Estimates, from a fitted model

Columns: ML-estimated formation enthalpy [eV per atom]; ML-estimated volume per atom [Å³ per atom]; ML-estimated modulus of elasticity [GPa]; ML-estimated θ_D [K]
Zr2Zn, -0.22, 20.3, 115, 309
NaSb3O5, -1.6, 16.89, 44.6, 246
Mg0.06Fe0.94O1.33, -1.8, 10.40, 175, 546
AsPb5S2I6Cl3, -0.64, 32.3, 24.9, 125
Y2Ga, -0.56, 26.3, 84, 276
Nb2W4O13, -2.4, 11.33, 266, 475
K8MgCl2O4, -1.8, 23.3, 37.3, 293
CeBrO, -3.3, 21.3, 79, 254
CoBr2(H2O)6, -1.0, 10.60, 27.1, 299
Ni3WO6, -1.7, 10.25, 204, 478
BiPd3, -0.29, 16.80, 92, 195
DyGa3PbCl16, -1.5, 29.9, 15.3, 153
C2/c MnNb2Ni2O8, -2.3, 11.06, 162, 461
KFeSe2O8, -1.2, 14.76, 53, 312
CeSi3, -0.54, 18.33, 150, 413
Pbcm ZrTeO5, -2.2, 12.55, 191, 480
Sr5Al3, -0.20, 36.8, 32.2, 212
Gd0.02Eu0.98FeO2.992 (R-3c, rhombohedral), -2.7, 11.57, 211, 448
Rb4Sn23, -0.17, 32.3, 37.2, 166
AgCdTeI, -0.41, 33.1, 22.4, 114
NaP3 (I4/mcm, tetragonal), -0.26, 22.7, 29.5, 283
NaMn0.53Sn1.47O4, -2.0, 12.56, 128, 427
Fe0.32Rh1.68, -0.04, 13.62, 328, 445
KMoO2, -1.9, 12.82, 166, 465
Cd3Te5O18, -1.2, 12.72, 124, 354
Ta3Pd, -0.19, 17.17, 252, 267
MnW6, 0.03, 15.35, 367, 360
Tl1.38Ga2.62Bi2O9, -1.6, 13.79, 111, 311
Ta2PbO6, -2.7, 13.36, 186, 362
AgH, 0.19, 11.25, 52, 233
CoGe3, -0.11, 15.67, 163, 388
Pr2Ag8Sn2S11, -0.74, 22.1, 51, 203